A fitted model's guesses:

Formula & Symmetry & Method & Surface energy γ [J m⁻²] \\
\hline
NaAlTiO₄(011̄) surface & P1, #1 & ML-r2SCAN meta-GGA & 1.0 \\
Mg₆Ge₉N₁₆(100) surface & P1, #1 & ML-r2SCAN meta-GGA & 1.8 \\
Mo₄Pb₁₈S₃O₆(202̄1) surface & P3̄1m, #162 & ML-r2SCAN meta-GGA & 0.3 \\
V₃Se₄(001) surface & C2/m, #12 & ML-r2SCAN meta-GGA & 0.7 \\